Values estimated by a neural network for materials that may not exist (not simulated directly):

Mg₄Ta₆N₁₂S (I4̄3m, No. 217), point defect Va_S by ML-HSE06 (remark: further charges may be stable) → (0/-) CTL above the VBM 3.01 eV
largely disordered Tl on amorphous Al2O3 with 2 O/nm² between them by ML-r²SCAN (remark: a learned potential made the glass) → unrelaxed interfacial separation energy per unit area 1.52 J m⁻²
interface between Sn(100) and BaSO₄(100) by ML-r2SCAN+rVV10 (remark: this method failed a lab check) → work of interfacial separation per unit area 0.32 J m⁻²
copper manganese silicide (CuMnSi₂) (P2₁/m, No. 11), (001) surface plane by an ML model of the study of adsorption in HSE06+D4 (starting from r2SCAN's structures) → adsorption energy E_ads of CH₃ calculated using HSE06 with the D4 dispersion correction 0.24 eV
lanthanum calcium nitride (LaCa₂N₂) (C2/m, No. 12), (101̄) surface plane by ML-r²SCAN → surface energy γ 0.57 J m⁻²
rhodium iridium phosphide (RhIrP) (P4/nmm, No. 129), (101) surface plane by ML-r²SCAN → workfunction 4.93 eV
intermetallic LaAl (Cmcm, No. 63), (001) surface plane by an ML model of the study of adsorption in HSE06 (starting from r2SCAN's structures) → HSE06-calculated hydrogen adsorption energy ΔE_H -0.80 eV
Na2Cd3O4 (Immm) by ML-r²SCAN → hole effective mass 1.18 m_e
interface of Si with Al₀.₆₂₅Ga₀.₃₇₅As₀.₆₈₇₅P₀.₃₁₂₅, (001) orientation, at the in-plane lattice constant of Si₀.₅Ge₀.₅ by ML-HSE06 + spin-orbit coupling (remark: this method failed a lab check) → ΔEv (Si relative to Al₀.₆₂₅Ga₀.₃₇₅As₀.₆₈₇₅P₀.₃₁₂₅) 0.21 eV
crystalline Ti₃ZrN₄ in contact with a-Al₂O₃ by ML-r²SCAN (remark: a learned potential made the glass; this method failed a lab check) → EWF 3.25 eV
Ga–Sb–Se glass (16 at.% Ga, 24 at.% Sb and 60 at.% Se) by ML-r2SCAN+rVV10 (remark: a learned potential made the glass) → density 5.02 g cm⁻³
Cs₂Sn(NH₂)₆ (P3̄, No. 147) by ML-r2SCAN+rVV10 → predicted energy band gap 3.05 eV
zirconium indium antimonide (Zr₆InSb) (Pm3̄, No. 200), (221) surface plane by an ML model of the study of adsorption in HSE06 (starting from r2SCAN's structures) → HSE06-calculated hydrogen adsorption energy ΔE_H -1.25 eV
SiLaYON glass (23.9 at.% Si, 7.8 at.% La, 7.4 at.% Y, 41.4 at.% O and 19.5 at.% N) by ML-r²SCAN (remark: a learned potential made the glass) → formation energy per atom -2.62 eV/atom
interface between NiAl(110) and NaTaO₃(010) by ML-r2SCAN+rVV10 (remark: this method failed a lab check) → work of interfacial separation per unit area 0.68 J m⁻²
Ge–Si–S glass (33 at.% Ge, 59 at.% Si and 8 at.% S) by ML-r2SCAN+D3 (remark: a learned potential made the glass) → formation energy per atom -0.28 eV/atom
LiAsSe2 (Cc), Sn on As's site by ML-DD-RSH-CAM (remark: further charges may be stable) → (0/-) CTL above the VBM 0.78 eV
interface between RuGa and Ge(111) by ML-r²SCAN → interfacial energy 0.66 J m⁻²
In–Ge–As–Se glass (10 at.% In, 25 at.% Ge, 25 at.% As and 40 at.% Se) by ML-r2SCAN+rVV10 (remark: a learned potential made the glass) → formation energy per atom -0.16 eV/atom
TiNb in contact with a-ZrO₂ by ML-r²SCAN (remark: a learned potential made the glass; this method failed a lab check) → EWF 3.82 eV
interface of β-Al₀.₅In₀.₂₅Ga₁.₂₅O₃ with β-Al₀.₇₅Ga₁.₂₅O₃, (001) orientation, at the in-plane lattice constant of β-Al₁.₅In₀.₂₅Ga₀.₂₅O₃ by an ML model of a dielectric-dependent hybrid + spin-orbit coupling (remark: this method failed a lab check) → ΔEc (β-Al₀.₇₅Ga₁.₂₅O₃ relative to β-Al₀.₅In₀.₂₅Ga₁.₂₅O₃) 0.51 eV
intermetallic LaPdZn₂ (Pmmn, No. 59) by ML-r²SCAN → ωp 3.95 eV
potassium lead fluoride (K₂PbF₄) (Pbam, No. 55) by ML-r²SCAN → conduction-band effective mass 1.02 m_e
TaC(100) (Fm3̄m)/Cu₂HgSiS₄(110) (Pmn2₁) interface by ML-r2SCAN+rVV10 (remark: this method failed a lab check) → interface separation energy 0.81 J m⁻²
magnesium molybdenum nitride (Mg₃MoN₄) (Pmn2₁, No. 31), point defect Va_Mo[0], Mo-rich conditions by ML-r²SCAN → ΔEf 9.37 eV
K2CeMgS4 (P2/m), neutral Ce vacancy, Ce-rich by ML-r2SCAN+rVV10 → ΔEf 9.79 eV
Ag–Ge–Sb–Te glass (12 at.% Ag, 7 at.% Ge, 27 at.% Sb and 54 at.% Te) by ML-r2SCAN with HSE06's shift (remark: a learned potential made the glass; this method failed a lab check) → predicted optical band gap (Tauc) 0.55 eV
F3Mg (I4/mmm) by ML-r²SCAN → formation energy -2.88 eV/atom
B₂Se₃ (boron selenide) (R3̄c, No. 167), absolute temperature 300 K by ML-r2SCAN+rVV10 → phonon thermal conductivity of the isotopically pure crystal 7.2 W/mK
crystalline WZrC2 on amorphous Al2O3 by ML-r²SCAN (remark: a learned potential made the glass) → unrelaxed interfacial separation energy per unit area 1.44 J m⁻²
ZnSe0.6875Te0.3125/Hg0.3125Zn0.6875S0.9375Se0.0625 on Zn0.875Cd0.125Se(001) by ML-HSE06 + spin-orbit coupling (remark: this method failed a lab check) → ΔEv (ZnSe₀.₆₈₇₅Te₀.₃₁₂₅ relative to Hg₀.₃₁₂₅Zn₀.₆₈₇₅S₀.₉₃₇₅Se₀.₀₆₂₅) 0.73 eV
indium tin gallium phosphorus oxide glass (Sn/(In+Sn+Ga+P) = 0.24, Ga/(In+Sn+Ga+P) = 0.13, P/(In+Sn+Ga+P) = 0.03) by ML-r2SCAN+rVV10 (remark: a learned potential made the glass) → Young modulus 111 GPa